However they are worded, all statements below give machine-learned estimates of the named method's results, not calculations or measurements. Some random noise has been added.

Applied to a film of Al(111) on MoSi2(101) (molybdenum disilicide structure) with Cl at a coverage of 1/3 ML at the interface (remark: this method has passed no lab check, and failed one on pairs that react), ML-predicted r2SCAN+rVV10 gives the impurity-modified work of separation as 0.66 J/m2.
ML-predicted r2SCAN+rVV10 puts the separation energy per unit area (after relaxation, impurity kept on the side that minimizes the energy) for a film of Al3Sc(111) on C49-type TiSi2(111) with 0.56 ML of N at the interface (remark: this method has passed no lab check, and failed one on pairs that react) at 1.3 J/m².
For a system consisting of Cr(110) bonded to YSi(111) (CrB structure) with 9.6 C atoms per square nanometre in between (remark: not checked against measurements), the ML-predicted r2SCAN work of separation after relaxation is 2.95 J/m².
When Cr(110) on VSi-ended A15-type V3Si(001) with 4.6e14 atoms/cm² of C where the two meet (remark: not checked against measurements) is treated with ML-predicted r2SCAN, the interfacial work of separation (both surfaces relaxed, impurity retained by the one that binds it more strongly) is 4.47 J/m2.
For Tl(0001) on rock salt-type KBr(001) with S at a dose of 3.1e14 cm^-2 between them (remark: this method failed a lab check: a work of adhesion's change between two substrates), the ML-predicted r2SCAN+rVV10 relaxed adhesion energy (work per area to split the interface, minimized over which surface keeps the impurity) is about 0.34 J/m2.
Evaluating the interfacial work of separation for an interface holding Ti at a coverage of 0.94 ML between Pt(111) and Al2SiO5(001) (andalusite structure) (remark: not checked against measurements) with ML-predicted r2SCAN gives 1.22 J/m2.
Here the work of separation for La(111) in contact with W-ended tungsten carbide-type WC(0001) across an interface containing 2.3 O atoms per square nanometre (remark: not checked against measurements) is given by ML-predicted r2SCAN as 2.5 J/m².
Note that the ML-predicted r2SCAN+rVV10 relaxed work of separation (cost per unit area of detaching the film, with the impurity on the more favourable face) for the Re(0001)/NbN(001) (rock salt structure) interface after the addition of a sheet density of 7.2e14 Cl atoms per cm² (remark: this method has passed no lab check, and failed one on pairs that react) is 0.8 J/m2.
For Fe(110) on NiGe(011) (MnP structure) with 8.4 P atoms per square nanometre trapped beneath the film (remark: this method has passed no lab check, and failed one on pairs that react), the separation energy per unit area (after relaxation, impurity kept on the side that minimizes the energy) at the ML-predicted r2SCAN+rVV10 level of theory is about 2.1 J/m2.
What does ML-predicted r2SCAN give for the interfacial work of separation of the Bi(0001)/GaN(10-10) (wurtzite structure) stack with a sheet density of 9.1e14 F atoms per cm² between the layers (remark: not checked against measurements)? 0.8 J/m².
Going by ML-predicted r2SCAN+rVV10, the interfacial work of separation (both surfaces relaxed, impurity retained by the one that binds it more strongly) for a film of Au(001) on WO3(001) (monoclinic tungsten trioxide structure) with 1.15 ML of O at the interface (remark: this method failed a lab check: a work of adhesion's change between two substrates) should be about 0.3 J/m².
Density functional theory with ML-predicted r2SCAN+rVV10 puts the work of separation for Pd(111) on ZrO2(110) (polar orthorhombic hafnia structure) with an amount of Mg equivalent to 0.64 ML where the two meet (remark: this method failed a lab check: a work of adhesion's change between two substrates) at 1.7 J/m2.
The ML-predicted r2SCAN result for the work of separation of rock salt-type MgO(110) coated with Pb(111), with 12.1 atoms of H per square nanometre at the boundary (remark: not checked against measurements) is about 0.2 J/m2.
Here the relaxed separation work (lower of the values for leaving the impurity on the film or on the substrate) for a film of Ir(111) on Na2O(111) (antifluorite structure) with O at an areal density of 3.8 nm^-2 at the interface (remark: not checked against measurements) is given by ML-predicted r2SCAN as 0.6 J/m².
The ML-predicted r2SCAN+rVV10 value of the relaxed work of separation (cost per unit area of detaching the film, with the impurity on the more favourable face) for TiN(001) on B-ended aluminium diboride-type MgB2(0001) with 2.0 atoms/nm² of P between them (remark: this method has passed no lab check, and failed one on pairs that react) is 1.54 J/m².
Entry for the Cu(111)/Co2Si-type Ni2Si(210) interface after the addition of 3.2 atoms/nm² of H (remark: this method has passed no lab check, and failed one on pairs that react): ML-predicted r2SCAN+rVV10 relaxed adhesion energy (work per area to split the interface, minimized over which surface keeps the impurity) = 3.1 J/m².
We report the ML-predicted r2SCAN relaxed work of separation (cost per unit area of detaching the film, with the impurity on the more favourable face) for the interface between TiN(001) and rock salt-type HfC(001) containing 1.4e15 atoms/cm² of N (remark: not checked against measurements) as 0.50 J/m².
